# Predictions of a model fitted to DFT for materials that may not exist (not calculations)

monoclinic Sc₈TeS₁₀O (Pm, #6) / ML-DFT (r2SCAN) / static dielectric constant κ 21.0
monoclinic TlNbO₂F₂ (Pc, #7) / ML-r2SCAN0 / static dielectric constant κ 34.0